Surrogate-model predictions:

SrZnAl2S5 in P21 / ML-GW (G₀W₀@r²SCAN) / predicted E_g 4.93 eV
Lu3Co5Ni2Rh2O17 in C2/c / ML-hybrid DFT (HSE06) / predicted E_g 2.07 eV
Ca3Y3MgSe8 in No. 166 / ML-hybrid DFT (HSE06) / predicted E_g 0.00 eV
AlRhZrO5 in P21/c / ML-hybrid DFT (HSE06) / predicted E_g 3.16 eV
Ag16ScIn7Ga8Te32 in No. 82 / ML-HSEsol / predicted E_g 1.28 eV
Sn3PbSe3S in No. 221 / ML-G0W0 with spin-orbit coupling / predicted E_g 0.11 eV
CaGd2B10O19 in No. 5 / ML-hybrid DFT (HSE06) / predicted E_g 7.14 eV
Ti2(C3H2O6)3·6H2O in No. 155 / ML-hybrid DFT (HSE06) / predicted E_g 4.07 eV
BiAlCl4 in No. 146 / ML-GW (G₀W₀@r²SCAN) / predicted E_g 3.74 eV
MnPt7O16 in Immm / ML-hybrid DFT (HSE06) / predicted E_g 1.25 eV
Ag3VTe4 in No. 215 / ML-DD-r²SCANH with spin-orbit coupling / predicted E_g 1.21 eV
Sr3Bi4Sb2O18 in No. 150 / ML-hybrid DFT (HSE06) / predicted E_g 2.92 eV
TaTcS4 in No. 6 / ML-hybrid DFT (HSE06) / predicted E_g 0.94 eV
Cu2MgInSe4 in I-42m / an ML model of an optimally tuned hybrid with spin-orbit coupling / predicted E_g 0.64 eV
HfTiTeO6 in No. 82 / ML-hybrid DFT (HSE06) / predicted E_g 3.78 eV
cadmium thiogallate in No. 82 / ML-DD-r²SCANH with spin-orbit coupling / predicted E_g 3.87 eV